Estimates, from a fitted model

# ML-estimated highest Raman-active frequency [cm⁻¹]; ML-estimated polycrystalline bulk modulus [gigapascals]; ML-estimated Debye temperature [K]; ML-estimated melting point [K]
K3Rb6Re3As2Cl27 is 383, 15, 162, 684
Sm2NiMoO6 is 676, 160, 415, 1944
GeSb2Cl10 is 400, 11, 153, 370
Ga1.72Fe0.28O3 is 760, 200, 564, 1763
CaIr0.75Rh0.25O3 is 684, 170, 397, 1648
PrMn0.9Co0.1O3 is 626, 140, 429, 2001
CuCr0.4W0.6O2 is 750, 150, 340, 1754
Br4CoK2 is 228, 14, 151, 740
ZnCON [R3m] is 2107, 45, 309, 812
Rb2Ga2RhF11 is 642, 41, 322, 962
TmSbO4 is 781, 170, 423, 2025
SrTbAlO4 is 712, 160, 544, 2050
In3TeSe3Br is 230, 24, 156, 1028
La(TaF6)F2 is 691, 41, 272, 866
TmAgSe2 is 189, 57, 199, 1425
LiFeS2 is 412, 45, 294, 1153